Surrogate-model predictions

Q: What does surrogate hybrid DFT (HSE06) give for a complex of a substitutional vanadium atom and a substitutional Ag atom in c-Si?
A: The complex binding energy for neutral pair from neutral constituents (energy cost of separating the pair) is 1.4 eV.

Q: What does estimated hybrid DFT (HSE06) give for interstitial Co next to interstitial Na in HfZrO4 (Pc) (an ordered alloy) (remark: shallow levels aren't counted)?
A: The E(0/2-) - E_VBM is 5.34 eV.

Task: estimate the ML-predicted hybrid DFT (HSE06) result for a vacancy–Ca defect pair (V_{O}–Ca_{In}) in bixbyite In2O3.
Answer: complex binding energy for (Ca_{In}-V_{O})• from Ca_{In}′ + V_{O}•• (energy cost of separating the pair) 1.02 eV

Task: estimate the ML-estimated DFT (r2SCAN) result for interstitial Sb (Sb_{i}) diffusion in θ-Al2O3 (q = 0).
Answer: migration barrier 0.29 eV

Q: What does ML-predicted DFT (r2SCAN) give for vacancy-assisted diffusion of substitutional Sc on Zr sites in tetragonal ZrO2 (q = -5)?
A: The migration barrier is 2.98 eV.

Task: estimate the ML-predicted hybrid DFT (HSE06) result for a Cl–S defect pair (Cl_{i}–S_{O}) in monoclinic Ga2O3 (remark: shallow levels aren't counted).
Answer: E(5+/3+) - E_VBM 0.86 eV

Task: estimate the ML-predicted hybrid DFT (HSE06) result for Mg on Ga's site next to interstitial Fe in wurtzite GaN (P63mc) (remark: shallow levels aren't counted).
Answer: E(+/0) - E_VBM 1.47 eV

Task: estimate the ML-hybrid DFT (HSE06) result for a H–Ag defect pair (H_{i}–Ag_{Si}) in β-Si3N4.
Answer: complex binding energy for (Ag_{Si}-H_{i})• from Ag_{Si}× + H_{i}• (energy cost of separating the pair) 0.78 eV

Task: estimate the ML-hybrid DFT (HSE06) result for a vacancy–Sc defect pair (V_{Ga}–Sc_{In}) in monoclinic InGaZnO4 (P2/m, No. 10) (compositionally ordered alloy).
Answer: complex binding energy for (Sc_{In}-V_{Ga})′′′ from Sc_{In}× + V_{Ga}′′′ (energy cost of separating the pair) 0.03 eV

Q: What does ML-estimated DFT (r2SCAN) give for interstitial Si (Si_{i}) diffusion in zinc-blende GaSb (q = 0)?
A: The migration barrier is 0.58 eV.

Task: estimate the surrogate hybrid DFT (HSE06) result for Sn on Ce's site next to interstitial Mn in ceria (CeO2) (Fm-3m) (remark: shallow levels aren't counted).
Answer: E(4+/3+) - E_VBM 1.4 eV

Q: What does ML-estimated DFT (r2SCAN) give for interstitial Mg (Mg_{i}) diffusion in polar orthorhombic HfO2 (q = 0)?
A: The migration barrier is 1.9 eV.

Q: What does ML-estimated hybrid DFT (HSE06) give for a Mg–Cl defect pair (Mg_{Al}–Cl_{N}) in wurtzite AlN (P63mc, No. 186)?
A: The complex binding energy for neutral pair from neutral constituents (energy cost of separating the pair) is 5.16 eV.

Q: What does surrogate DFT (r2SCAN) give for vacancy-assisted diffusion of substitutional W on Si sites in 3C-SiC (q = -2)?
A: The migration barrier is 4.01 eV.

Q: What does ML-hybrid DFT (HSE06) give for a H–Cu defect pair (H_{i}–Cu_{i}) in diamond-cubic Ge (Fd-3m, No. 227)?
A: The complex binding energy for EF at the CBM (energy cost of separating the pair) is 1 eV.

Q: What does ML-hybrid DFT (HSE06) give for Cl on S's site next to W on Mo's site in 2H-MoS2 (P63/mmc)?
A: The complex binding energy for neutral pair from neutral constituents (energy cost of separating the pair) is 0.06 eV.

Task: estimate the ML-predicted hybrid DFT (HSE06) result for a Zr–Ti defect pair (Zr_{Sn}–Ti_{Sn}) in rutile SnO2 (remark: shallow levels aren't counted).
Answer: E(2+/+) - E_VBM 0 eV

Q: What does estimated DFT (r2SCAN) give for As migration by the interstitial mechanism in Si2N2O (Cmc21) (orthorhombic, charge +3)?
A: The migration barrier is 1.17 eV.

Task: estimate the estimated hybrid DFT (HSE06) result for a complex of interstitial vanadium and a Zn-on-Si substitution in alpha-quartz SiO2 (P3221, No. 154) (remark: shallow levels aren't counted).
Answer: E(-/2-) - E_VBM 7.72 eV

Task: estimate the surrogate hybrid DFT (HSE06) result for interstitial Re (Re_{i}) diffusion in zinc-blende ZnTe (q = +2).
Answer: migration barrier 1.22 eV

Task: estimate the estimated hybrid DFT (HSE06) result for a Zr–Si defect pair (Zr_{La}–Si_{Al}) in rhombohedral LaAlO3 (remark: shallow levels aren't counted).
Answer: E(2+/+) - E_VBM 4.69 eV

Q: What does ML-predicted hybrid DFT (HSE06) give for Ba on B's site next to interstitial Be in h-BN (P63/mmc)?
A: The complex binding energy for (Ba_{B}-Be_{i})• from Ba_{B}′ + Be_{i}•• (energy cost of separating the pair) is 4.45 eV.

Q: What does surrogate hybrid DFT (HSE06) give for a N–Ge defect pair (N_{O}–Ge_{La}) in A-type La2O3?
A: The complex binding energy for EF at the CBM (energy cost of separating the pair) is 0 eV.

Task: estimate the surrogate hybrid DFT (HSE06) result for an Y–Sb defect pair (Y_{Sc}–Sb_{Sc}) in cubic Sc2O3 (Ia-3, No. 206).
Answer: complex binding energy for EF at the CBM (energy cost of separating the pair) 0.2 eV

Task: estimate the ML-hybrid DFT (HSE06) result for a Sr–Al defect pair (Sr_{In}–Al_{In}) in CuAu-I ordered InGaAs2 (compositionally ordered alloy).
Answer: complex binding energy for (Al_{In}-Sr_{In})′ from Al_{In}× + Sr_{In}′ (energy cost of separating the pair) 0.07 eV

Task: estimate the ML-hybrid DFT (HSE06) result for an Y–As defect pair (Y_{Ga}–As_{Ga}) in zinc-blende GaAs.
Answer: complex binding energy for (As_{Ga}-Y_{Ga})× from As_{Ga}× + Y_{Ga}× (energy cost of separating the pair) 0.2 eV

Task: estimate the surrogate hybrid DFT (HSE06) result for a vacancy of P next to interstitial Co in zinc-blende InP (F-43m).
Answer: complex binding energy for EF at the VBM (energy cost of separating the pair) -0.44 eV

Task: estimate the estimated hybrid DFT (HSE06) result for As on Zn's site next to B on Zn's site in zinc-blende ZnSe (F-43m).
Answer: complex binding energy for (As_{Zn}-B_{Zn})•• from As_{Zn}• + B_{Zn}• (energy cost of separating the pair) -0.04 eV

Task: estimate the ML-predicted hybrid DFT (HSE06) result for a Mg–As defect pair (Mg_{Ca}–As_{Ca}) in cubic CaF2 (Fm-3m, No. 225).
Answer: complex binding energy for EF at the CBM (energy cost of separating the pair) 0.19 eV

Task: estimate the ML-hybrid DFT (HSE06) result for Zn on Sr's site next to interstitial C in tetragonal SrTiO3 (I4/mcm) (remark: shallow levels aren't counted).
Answer: E(-/2-) - E_VBM 3.28 eV

Q: What does ML-hybrid DFT (HSE06) give for Ag on Ti's site next to interstitial vanadium (V, which isn't a vacancy) in anatase TiO2 (I41/amd)?
A: The complex binding energy for (Ag_{Ti}-vanadium_{i})′ from Ag_{Ti}′′′ + vanadium_{i}•• (energy cost of separating the pair) is 1.07 eV.

Q: What does ML-hybrid DFT (HSE06) give for Ru migration by the interstitial mechanism in Y3Al5O12 (Ia-3d) (garnet, charge +3)?
A: The migration barrier is 1.38 eV.